LaAg3Ca2 [No. 12] | ML-r²SCAN | interband ε2 (1.25 eV) 22.3
Sc6Ti2Si [No. 189] | ML-r²SCAN | interband ε2 (1.25 eV) 30.2
Ti5Zn5Co5Ir3Pt2 [No. 12] | ML-r²SCAN | interband ε2 (1.25 eV) 30.1
Ca6Sb8As4Ir9Pd3 [No. 160] | ML-r²SCAN | interband ε2 (1.25 eV) 19.3